Machine-learning estimates, not calculations

compound  case  theory  energy barrier for diffusion (excluding formation) [eV]
HfO2  I_O-V_O pair with charge +3, monoclinic  surrogate r2SCAN  2.71